# Approximate values from a learned model for real and hypothetical materials

We ran ML-r2SCAN on amorphous Si26.8Zr12O28.1N33 (remark: a learned potential made the glass) and found that its total dielectric constant (electronic + ionic) is 12.
We ran ML-r2SCAN on V3Pt on InP(001) and found that its interfacial energy γ is 0.5 J/m^2.
We ran ML-r2SCAN on a PbNi gate on Al2O3 (remark: a learned potential made the glass) and found that its unrelaxed interfacial separation energy per unit area is 0.2 J/m^2.
When the MgS/In0.25Al0.75As0.8125Sb0.1875 interface, strained to InP (001) is calculated with ML-HSE06 + spin-orbit coupling (remark: this method failed a lab check), the conduction-band edge of In0.25Al0.75As0.8125Sb0.1875 above that of MgS is -0.2 eV.
We ran ML-r²SCAN+rVV10 on NaTl3Zn6Se8 (C2/c, no. 15) and found that its heat of formation is -0.7 eV per atom.
When Ca3Pt6As5 (Immm) is calculated with ML-r2SCAN, the plasma frequency is 3.2 eV.
When Ba6Lu14Ge3O30 (P21/c) is calculated with ML-r2SCAN, the CBM effective mass is 1.9 m0.
We ran ML-r2SCAN on Ag2Au2Co3 (C2/m) and found that its bulk elastic modulus is 137 GPa.
When Ca2Zn10Te9Se3 (Cc, no. 9) (temperature: 300) is calculated with ML-r²SCAN+rVV10, the average lattice thermal conductivity κL at 300 K without isotope scattering (Boltzmann transport equation, r2SCAN) is 1.9 W m-1 K-1.
When BaPdS2 (110) (Cmcm) on a Sb (0001) (R-3m) substrate is calculated with ML-r²SCAN+rVV10 (remark: this method failed a lab check), the work of interfacial separation is 0.4 J/m^2.
When amorphous Ti-Ni-B (37 at.% Ni and 15 at.% B, balance Ti) is calculated with ML-r2SCAN (remark: a learned potential made the glass), the material density is 6.1 g/cc.
We ran ML-r²SCAN+rVV10 on amorphous Si28.5Al8O52N11.4 (remark: a learned potential made the glass) and found that its energy of formation is -2.6 eV per atom.
When BaSi2NiPt (C2/c, no. 15) is calculated with ML-PBEsol + spin-orbit coupling, the ρ(300 K) is 42 micro-ohm cm.
When a stack of two SnAs2S6 monolayers is calculated with ML-r²SCAN+rVV10 (remark: this method failed a lab check), the interlayer separation energy is 0.25 J/m^2.
We ran an ML model of a learned potential on amorphous S-Se (47 at.% Se, balance S) and found that its mass density ρm is 3.0 g/cc.
We ran ML-r²SCAN+rVV10 on RbCl (110) (Fm-3m) on a Pb3O4 (100) (Pbam) substrate (remark: this method failed a lab check) and found that its work of interfacial separation is 0.4 J/m^2.